compound & theory & remark & formation energy [eV/atom] \\
\hline
amorphous Se43As31Ge17Te9 & ML-r2SCAN+D3 & a learned potential made the glass & -0.04 \\